Estimates, from a fitted model

# ML-estimated band gap energy [eV]
Ba0.3Sr2.7GeSb2Se8: 1.17
LaGa<sub>0.8</sub>Fe<sub>0.2</sub>O<sub>3</sub>: 2.72
La<sub>2</sub>Ga<sub>0.231</sub>In<sub>0.099</sub>SbS<sub>5</sub>: 1.86
GaAs<sub>0.99</sub>N<sub>0.01</sub>: 1.31
In2O3SeTl2 (C2/c): 1.95
Cu<sub>3</sub>NbS<sub>3.03</sub>Na<sub>0.97</sub>: 2.12
YEu<sub>3</sub>S<sub>4</sub>: 1.23
Hg<sub>2</sub>GeS<sub>4</sub>: 2.18
Cu2MnSc2Se6: 0.71
Ba<sub>2</sub>YSc<sub>3</sub>O<sub>8</sub>: 5.17
Na3Cu0.9Ca0.1B5O10: 2.77
TeS<sub>2</sub>: 1.82
CsSmBaSe<sub>3</sub>: 2.83
Cd<sub>1.4</sub>Sr<sub>0.6</sub>B<sub>2</sub>O<sub>5</sub>: 3.92
KNdSe<sub>4</sub>: 1.63
GaCuSe<sub>1.01</sub>S<sub>0.99</sub>: 2.10